Machine-learning estimates, not calculations

diamond cubic silicon, defect pair of a carbon substitutional and the vanadium interstitial / surrogate DFT-HSE06 / binding energy (positive if they attract) (Fermi level at the conduction band's bottom) 0.26 eV
4H-silicon carbide (#186), Mn(i)–O(i) complex / ML-DFT-HSE06 / binding energy (positive if they attract) (Mn_i(+1) + O_i(-2) → Mn_i–O_i(-1)) 1.98 eV
wurtzite GaN (P63mc), Cu on Ga's site next to Fe on Ga's site / surrogate DFT-HSE06 / binding energy (positive if they attract) (Cu_Ga(-2) + Fe_Ga(0) → Cu_Ga–Fe_Ga(-2)) 0.08 eV
quartz-type germanium dioxide, Nb(Ge)–Cu(i) complex / estimated DFT-HSE06 (remark: shallow levels aren't counted) / transition level above valence band (+2/0) 3.49 eV
molybdenite (molybdenum disulfide) (#194), Be(Mo)–Sb(Mo) complex / estimated DFT-HSE06 (remark: shallow levels aren't counted) / transition level above valence band (-1/-2) 0.77 eV
alumina (#167), aluminum-vacancy-assisted migration of aluminum-site antimony, corundum, singly negative / surrogate DFT-r2SCAN / migration barrier 2.6 eV
monoclinic hafnium oxide, Mn(Hf)–Na(i) complex / surrogate DFT-HSE06 / binding energy (positive if they attract) (Mn_Hf(+1) + Na_i(+1) → Mn_Hf–Na_i(+2)) 0.13 eV
beta-gallium oxide (#12), K(Ga)–Ti(Ga) complex / surrogate DFT-HSE06 / binding energy (positive if they attract) (Fermi level at the conduction band's bottom) 0.5 eV
monoclinic zirconia (#14), P(Zr)–K(i) complex / estimated DFT-HSE06 / binding energy (positive if they attract) (between neutral defects) 2.21 eV
carbon (#227), carbon-vacancy-assisted migration of carbon-site bismuth, diamond-cubic, doubly negative / ML-DFT-HSE06 / migration barrier 9.69 eV
zinc-blende gallium arsenide, Se(As)–O(i) complex / ML-DFT-HSE06 / binding energy (positive if they attract) (Fermi level at the valence band's top) 0.11 eV
h-boron nitride, Ga(B)–F(i) complex / surrogate DFT-HSE06 (remark: shallow levels aren't counted) / transition level above valence band (+1/-1) 1.15 eV